Estimates, from a fitted model

For each compound: ML-estimated E_g [eV]; ML-estimated incompressibility [GPa]
Ba0.11Cs0.89Fe2Se3 is 0.64 20
Ba2MnAg1.116Rb0.744Se2O2 is 1.5 52
InP0.8Sb0.2 is 0.9 63
Y0.1Fe0.9PO3 is 3.1 90
Mn4P2Br3 (Pa-3) is 2.3 32
DyBiP2S8 is 1.9 34
Li0.05Na1.95CuO2 is 1.7 62
Ga4S2IN2Cl is 2.9 43
Ca0.8Mn0.2S is 3.1 64
Sn2SbI3O2 is 1.7 23
LiO6Sn2Zn3 (C2/c) is 2.8 65
Ba2HgAs2 is 0.66 41
Ag0.9Cs0.1SbSe2 is 1.0 37
Mn0.76Zn0.24SiN2 is 3.7 190
K3InAs2 is 1.0 21
YbPb2PO6 is 3.3 79
In3O3Br is 2.0 69
Sr9As6Pt2S28 is 1.9 35
Rb0.1Cs0.9NbS6 (Cc) is 2.0 17
LiBi3Cl0.5O4F1.5 is 3.4 58
Ca0.01Ba0.99Y2O4 is 5.2 120
Li4VTe6O14 is 2.8 39
Cs3Zr3SnO9F is 4.6 90
Cs3Sb1.93Bi0.07Cl9 is 2.9 14
S0.7O0.3 is 2.9 9
EuSiAg2W2S8 is 1.4 53
LaAl0.9Ga0.1O3 is 5.6 190
BaGeN2 is 3.3 100
Ba3Sc2TeO9 is 4.1 150
Al3PrS6 (P21/m) is 2.8 61
YBiSbS4Cl is 1.5 43
Cu2.01Tl0.04Mn0.98Sn0.99Se4 is 1.2 56